# ML estimates for real and hypothetical materials (not simulated directly)

According to ML-r2SCAN meta-GGA, ZrMo<sub>2</sub> on an AlGaAs<sub>2</sub>(110) substrate has an energy per unit interface area of 0.33 J m⁻².
At the ML-r2SCAN meta-GGA level, Ti<sub>6</sub>ZnIn (P-6m2, No. 187) shows a formation energy of -0.13 eV atom⁻¹.
According to an ML model of a dielectric-dependent hybrid + spin-orbit coupling, Ba<sub>x</sub>Pb<sub>1−x</sub>HfO<sub>3</sub> (x = 0.5)/BaSnO<sub>3</sub>, coherently strained to (001)-oriented LaAl<sub>0.5</sub>Y<sub>0.5</sub>O<sub>3</sub> (remark: this method failed a lab check) has a band offset CBM(BaSnO<sub>3</sub>) − CBM(Ba<sub>0.5</sub>Pb<sub>0.5</sub>HfO<sub>3</sub>) of -1.64 eV.
According to ML-r2SCAN meta-GGA, the (001) TaTl<sub>8</sub>Fe<sub>3</sub>Mo<sub>3</sub>Ir surface (P-1, No. 2) has a WF of 3.71 eV.